Surrogate-model predictions

compound; space group; case; method; result
cubic ZnS; -; 1NN complex of As at a site normally held by S with a vacancy left by a missing S atom; estimated HSE06; binding energy (positive if they attract) (between neutral defects) 0.94 eV
orthorhombic hafnium oxide; Pca21; complex formed by Ta on the Hf site and a vanadium interstitial defect; ML-estimated HSE06; binding energy (positive if they attract) (Ta_Hf(-1) + vanadium_i(-1) → Ta_Hf–vanadium_i(-2)) 1.01 eV